Machine-learning estimates, not calculations

Task: estimate the ML-estimated HSE06 result for a complex of As substituting for Al and interstitial Cu in α-Al2O3.
Answer: fixed-charge binding energy for As_Al(0) + Cu_i(+1) → As_Al–Cu_i(+1) 0.69 eV

Q: What does surrogate HSE06 give for Cu replacing a Mo atom paired with a Re atom occupying a Mo site in bulk 2H-MoS2?
A: The association energy for Cu_Mo(-2) + Re_Mo(+1) → Cu_Mo–Re_Mo(-1) is 0.98 eV.

Q: What does ML-estimated HSE06 give for the S-on-O substitution paired with one Be atom in an interstitial position at nearest-neighbour distance in wurtzite ZnO?
A: The binding energy (positive if they attract) (S_O(0) + Be_i(+2) → S_O–Be_i(+2)) is 0.01 eV.

Task: estimate the ML-predicted HSE06 result for the V_Hf-Cr_i pair in monoclinic HfO2.
Answer: binding energy of the pair in charge state +3 3.09 eV

Q: What does estimated HSE06 give for Li replacing a Ga atom next to a Mo_Ga substitution in β-Ga2O3?
A: The binding energy of the neutral pair is 4.15 eV.

Q: What does ML-estimated HSE06 give for Al on Si's site next to Al on Si's site in 4H-SiC?
A: The pair binding energy (Al_Si(-1) + Al_Si(-1) → Al_Si–Al_Si(-2)) is -0.52 eV.

Q: What does ML-r2SCAN give for P(O) diffusing via V(O) with charge +1 in rock-salt MgO?
A: The diffusion barrier is 3.12 eV.

Task: estimate the ML-r2SCAN result for mobile interstitial As with charge +3 in tetragonal ZrO2.
Answer: migration enthalpy 2.03 eV